Estimated by a model fitted to DFT

We ran ML-estimated HSE06 on a nitrogen atom occupying a silicon site next to phosphorus at a carbon site in 4H-SiC (remark: shallow levels aren't counted) and found that its +1/0 level relative to the VBM is 1.72 eV.
We ran ML-estimated HSE06 on Se at an O site next to a Ni_i interstitial in rutile TiO2 and found that its energy gain upon Se_O(0) + Ni_i(+1) → Se_O–Ni_i(+1) is 0.15 eV.
We ran ML-estimated r2SCAN on the F_S–V_S complex carrying total charge +1 in zinc-blende ZnS and found that its migration barrier is 2.43 eV.
We ran ML-estimated HSE06 on F interstitial [+1] in ZnO (wurtzite) and found that its diffusion barrier is 1.69 eV.
When a nearest-neighbor pair of germanium substituting for indium and gallium replacing an oxygen atom in bixbyite In2O3 is calculated with ML-estimated HSE06 (remark: shallow levels aren't counted), the (+4/+2) level measured from the valence band maximum is 1.45 eV.
We ran surrogate r2SCAN on the +1 state of diffusing Cr interstitials in Y3Al5O12 (Ia-3d) (garnet) and found that its migration energy is 0.62 eV.
We ran surrogate HSE06 on the nearest-neighbour configuration of interstitial K and a single Si atom replacing O in alpha-quartz SiO2 (remark: shallow levels aren't counted) and found that its +3/+2 level relative to the VBM is 1.61 eV.
When titanium migration by the interstitial mechanism in HfO2 (P21/c) (monoclinic, charge +1) is calculated with ML-predicted r2SCAN, the migration barrier is 2.7 eV.
When substitutional O on the N sublattice beside an Ag atom occupying a B site in h-BN (P63/mmc) is calculated with ML-estimated HSE06, the binding energy (positive if they attract) (Fermi level at mid-gap) is 4.46 eV.
When a complex of strontium replacing a copper atom and a manganese interstitial in cuprite Cu2O is calculated with ML-HSE06, the binding energy for all-neutral constituents is 0.97 eV.
When Li on Al's site next to Sn on Al's site in alpha-Al2O3 (R-3c) is calculated with ML-HSE06, the binding energy of the pair in charge state +2 is 0.02 eV.
We ran estimated HSE06 on the nearest-neighbour pair of an empty O lattice site and the Ge_Sn substitutional defect in α-SnO (P4/nmm) (remark: shallow levels aren't counted) and found that its transition level above valence band (+2/0) is 0.28 eV.
We ran ML-estimated HSE06 on one Se atom in place of a host O atom and a single K atom replacing Hf side by side in HfSiO4 (I41/amd) and found that its binding energy in the neutral charge state is 3.72 eV.
We ran ML-predicted HSE06 on Ca(i) carrying total charge +2 in LaAlO3 (R-3c) (rhombohedral) and found that its rate-limiting migration barrier is 1.44 eV.
When interstitial Pd diffusion in ZnSe (F-43m) (zinc-blende, charge 0) is calculated with ML-r2SCAN, the migration barrier is 0.46 eV.
When a fluorine atom at an interstitial site beside an I_O substitution in rock-salt MgO is calculated with estimated HSE06 (remark: shallow levels aren't counted), the +3/+2 charge-state transition energy above the VBM is 0.15 eV.
We ran ML-estimated HSE06 on an Ag atom occupying a Mo site paired with a C_S substitution in 2H-MoS2 (P63/mmc) and found that its stabilization energy of the pair in Ag_Mo(0) + C_S(0) → Ag_Mo–C_S(0) is 1.07 eV.
When a single Br atom replacing Si and N occupying one Si site side by side in Si-I is calculated with surrogate HSE06, the energy lowering upon pairing, Br_Si(+1) + N_Si(0) → Br_Si–N_Si(+1) is 2.7 eV.
We ran surrogate HSE06 on substitutional Hf on the Zr site directly beside interstitial Cr in monoclinic ZrO2 and found that its defect-pair binding energy for Hf_Zr(0) + Cr_i(+2) → Hf_Zr–Cr_i(+2) is 0.05 eV.
We ran ML-HSE06 on C substituting for P in the first coordination shell of interstitial Cl in zinc-blende InP and found that its binding energy (positive if they attract) (between neutral defects) is 1.96 eV.
We ran ML-estimated HSE06 on interstitial copper beside hafnium at a gallium site in hexagonal GaN (remark: shallow levels aren't counted) and found that its thermodynamic charge transition level (+3/+2) from the valence band is 0.03 eV.
When Mn on Ge's site next to interstitial H in SiGe, ordered as zinc blende (the real alloy is random) is calculated with ML-predicted HSE06, the neutral-state association energy is 1.17 eV.
We ran ML-HSE06 on migration of interstitial titanium in GaSb (F-43m) (zinc-blende, charge +4) and found that its migration energy is 1.54 eV.
We ran ML-predicted HSE06 on a complex of C on the Hf site and substitutional N on the O sublattice in HfZrO4 (Pc) (an ordered alloy) and found that its energy gain upon C_Hf(-4) + N_O(-1) → C_Hf–N_O(-5) is -0.14 eV.